Surrogate-model predictions

| crystal | symmetry | case | method | migration barrier [eV] |
|---|---|---|---|---|
| ZrO2 | P21/c | Hf migration by the interstitial mechanism, monoclinic, charge +3 | surrogate r²SCAN | 2.37 |
| cubic In2O3 (indium sesquioxide) | Ia-3 | diffusion of interstitial Ta, bixbyite, 2+ charge state | estimated r²SCAN | 1.72 |